Properties predicted by machine learning.

At the ML-DFT-r2SCAN level, TbCrB₄(010) (Pbam) shows a surface energy of 2.98 J/m2. At the ML model of a learned potential level, melt-quenched amorphous magnesium-arsenic-antimony-selenium (17 at.% Mg, 17 at.% As, 16 at.% Sb and 50 at.% Se) shows a density of 4.49 g/cm³.